Surrogate-model predictions

{"compound": "beta-gallia", "system": "nearest-neighbor Cu(Ga)–Ca(Ga) pair", "method": "surrogate HSE", "remark": "shallow levels aren't counted", "charge-state transition level (2−/1−) referenced to the VBM [eV]": 2.2}
{"compound": "hexagonal boron nitride", "system": "nearest-neighbor F(i)–C(N) pair", "method": "ML-estimated HSE", "remark": "shallow levels aren't counted", "charge-state transition level (0/1+) referenced to the VBM [eV]": 0.78}
{"compound": "carbon", "space_group": "Fd-3m", "system": "nearest-neighbor Zr(C)–P(C) pair", "method": "estimated HSE", "remark": "shallow levels aren't counted", "charge-state transition level (0/1+) referenced to the VBM [eV]": 4.33}
{"compound": "wurtzite GaN", "space_group": "P63mc", "system": "B on Ga's site next to interstitial C", "method": "estimated HSE", "remark": "shallow levels aren't counted", "charge-state transition level (0/1+) referenced to the VBM [eV]": 2.09}
{"compound": "monoclinic hafnium dioxide", "system": "nearest-neighbor V(Hf)–N(O) pair", "method": "ML-HSE", "remark": "shallow levels aren't counted", "charge-state transition level (3+/4+) referenced to the VBM [eV]": 0.27}
{"compound": "zinc-blende SiGe", "space_group": "F-43m", "system": "Zn on Si's site next to interstitial O, an ordered alloy", "method": "surrogate HSE", "remark": "shallow levels aren't counted", "charge-state transition level (2−/1−) referenced to the VBM [eV]": 0.54}
{"compound": "monoclinic zirconium oxide", "space_group": "P2_1/c", "system": "nearest-neighbor Cu(i)–W(Zr) pair", "method": "ML-predicted HSE", "remark": "shallow levels aren't counted", "charge-state transition level (1+/2+) referenced to the VBM [eV]": 3.3}
{"compound": "beta-silicon nitride", "space_group": "P6_3/m", "system": "nearest-neighbor N(i)–Be(i) pair", "method": "estimated HSE", "remark": "shallow levels aren't counted", "charge-state transition level (0/1+) referenced to the VBM [eV]": 3.08}
{"compound": "4H-silicon carbide", "system": "nearest-neighbor K(i)–Cl(i) pair", "method": "ML-predicted HSE", "remark": "shallow levels aren't counted", "charge-state transition level (0/2+) referenced to the VBM [eV]": 1.94}
{"compound": "calcium fluoride", "space_group": "Fm-3m", "system": "nearest-neighbor F(i)–P(F) pair", "method": "ML-predicted HSE", "remark": "shallow levels aren't counted", "charge-state transition level (1+/3+) referenced to the VBM [eV]": 3.52}
{"compound": "A-lanthanum(III) oxide", "system": "nearest-neighbor F(O)–Br(O) pair", "method": "surrogate HSE", "remark": "shallow levels aren't counted", "charge-state transition level (2+/4+) referenced to the VBM [eV]": 0.36}
{"compound": "low quartz (silicon dioxide)", "system": "nearest-neighbor C(i)–Fe(Si) pair", "method": "ML-predicted HSE", "remark": "shallow levels aren't counted", "charge-state transition level (3−/2−) referenced to the VBM [eV]": 6.66}
{"compound": "Cu2O", "space_group": "Pn-3m", "system": "interstitial K next to interstitial vanadium (V, which isn't a vacancy)", "method": "ML-predicted HSE", "remark": "shallow levels aren't counted", "charge-state transition level (0/1+) referenced to the VBM [eV]": 1.38}
{"compound": "wurtzite beryllia", "space_group": "P6_3mc", "system": "nearest-neighbor Y(Be)–Si(Be) pair", "method": "ML-predicted HSE", "remark": "shallow levels aren't counted", "charge-state transition level (1−/1+) referenced to the VBM [eV]": 7.45}
{"compound": "wurtzite AlN", "space_group": "P63mc", "system": "Fe on Al's site next to Sr on Al's site", "method": "ML-estimated HSE", "remark": "shallow levels aren't counted", "charge-state transition level (1−/0) referenced to the VBM [eV]": 1.45}
{"compound": "HZO", "space_group": "Pc", "system": "nearest-neighbor Se(O)–Al(Zr) pair, ordered alloy", "method": "estimated HSE", "remark": "shallow levels aren't counted", "charge-state transition level (3+/5+) referenced to the VBM [eV]": 1.25}
{"compound": "2H-MoS2", "space_group": "P63/mmc", "system": "Ge on Mo's site next to interstitial O", "method": "ML-HSE", "remark": "shallow levels aren't counted", "charge-state transition level (1−/0) referenced to the VBM [eV]": 0.36}
{"compound": "rutile germanium oxide", "system": "nearest-neighbor Be(i)–Y(Ge) pair", "method": "estimated HSE", "remark": "shallow levels aren't counted", "charge-state transition level (1+/2+) referenced to the VBM [eV]": 0.04}
{"compound": "ceria (cerium(IV) oxide)", "space_group": "Fm-3m", "system": "nearest-neighbor Zn(Ce)–N(O) pair", "method": "surrogate HSE", "remark": "shallow levels aren't counted", "charge-state transition level (3−/1+) referenced to the VBM [eV]": 2.21}
{"compound": "magnesia", "system": "nearest-neighbor Li(i)–Ti(Mg) pair", "method": "ML-predicted HSE", "remark": "shallow levels aren't counted", "charge-state transition level (0/1+) referenced to the VBM [eV]": 6.31}
{"compound": "silicon", "system": "nearest-neighbor Te(Si)–Ag(Si) pair", "method": "surrogate HSE", "remark": "shallow levels aren't counted", "charge-state transition level (1−/0) referenced to the VBM [eV]": 0.91}
{"compound": "tetragonal rutile stannic oxide", "system": "nearest-neighbor F(i)–N(O) pair", "method": "estimated HSE", "remark": "shallow levels aren't counted", "charge-state transition level (2+/4+) referenced to the VBM [eV]": 0.88}
{"compound": "diamond-cubic Ge", "space_group": "Fd-3m", "system": "P on Ge's site next to interstitial C", "method": "ML-HSE", "remark": "shallow levels aren't counted", "charge-state transition level (0/1+) referenced to the VBM [eV]": 0.35}
{"compound": "2H-tungsten disulphide", "space_group": "P6_3/mmc", "system": "nearest-neighbor Zr(W)–Re(W) pair", "method": "surrogate HSE", "remark": "shallow levels aren't counted", "charge-state transition level (1−/0) referenced to the VBM [eV]": 0.09}